Estimated by a model fitted to DFT

{"formula": "monoclinic TaSe3(001)/cubic ScPt3(110) interface", "xc": "ML-predicted r2SCAN+rVV10", "work of separation [J/m²]": 2.12}
{"formula": "trigonal HfTe2(0001)/tetragonal Si3Ge(210) [diamond structure (310)] interface", "xc": "ML-predicted r2SCAN+rVV10", "remark": "this method failed a lab check: work of separation", "work of separation [J/m²]": 0.52}
{"formula": "F-43m GaP(110) on I-42d CuGaS2(101)", "xc": "ML-predicted r2SCAN+rVV10", "work of separation [J/m²]": 0.76}
{"formula": "hexagonal Nb4AlC3(0001)/orthorhombic AlGaN2(100) [wurtzite (11-20)] interface", "xc": "ML-predicted r2SCAN+rVV10", "remark": "this method failed a lab check: work of separation", "work of separation [J/m²]": 3.01}
{"formula": "TiN(001) on MoB2(10−14) (rhombohedral MoB2 structure)", "xc": "ML-predicted r2SCAN+rVV10", "remark": "this method has passed no lab check, and failed one on pairs that react", "work of separation [J/m²]": 2.09}
{"formula": "tetragonal TaO2(110)/bcc Cr(110) interface", "xc": "ML-predicted r2SCAN+rVV10", "work of separation [J/m²]": 2.56}
{"formula": "interface between Pd(001) and bixbyite-type Sc2O3(110)", "xc": "ML-predicted r2SCAN+rVV10", "remark": "this method failed a lab check: a work of adhesion's change between two substrates", "work of separation [J/m²]": 1.34}
{"formula": "Pm-3m Mg3NF3(100) on Fm-3m LiCl(100)", "xc": "ML-predicted r2SCAN+rVV10", "work of separation [J/m²]": 0.41}
{"formula": "cubic CdTe(110)/tetragonal InGaP2(112) [zincblende (110)] interface", "xc": "ML-predicted r2SCAN+rVV10", "work of separation [J/m²]": 0.52}
{"formula": "cubic Pd3Sn(100)/inverse perovskite Ti3AlN(100) interface", "xc": "ML-predicted r2SCAN+rVV10", "work of separation [J/m²]": 4.84}
{"formula": "interface between Tl(0001) and FeB-type TiB(210)", "xc": "ML-predicted r2SCAN+rVV10", "remark": "this method has passed no lab check, and failed one on pairs that react", "work of separation [J/m²]": 1.68}
{"formula": "tetragonal Co2B(101)/cubic NaF(100) interface", "xc": "ML-predicted r2SCAN+rVV10", "remark": "this method failed a lab check: work of separation", "work of separation [J/m²]": 0.79}
{"formula": "Pnma Ni2Si(001) on Fm-3m Yb(111)", "xc": "ML-predicted r2SCAN+rVV10", "work of separation [J/m²]": 2.91}
{"formula": "cubic FeCo(110)/tetragonal Y2BiO2(001) interface", "xc": "ML-predicted r2SCAN+rVV10", "work of separation [J/m²]": 2.75}
{"formula": "pyrite-type PdAs2(111)/cubic NiAl(110) interface", "xc": "ML-predicted r2SCAN+rVV10", "work of separation [J/m²]": 2.21}
{"formula": "I4/mmm Sr3Ti2O7(001) on Pnma YCuS2(001)", "xc": "ML-predicted r2SCAN+rVV10", "work of separation [J/m²]": 0.63}